Rb₃Y₂ScSe₆ (C2/m), neutral vacancy on the Se sublattice (V_Se), Se-rich by ML-r2SCAN+rVV10 => ΔE_f 4.92 eV
Ca₃V₂Ga₅ (I4/mmm), neutral vacancy on the Ca sublattice (v_Ca), Ca-rich by ML-DFT (r2SCAN) => ΔE_f 1.97 eV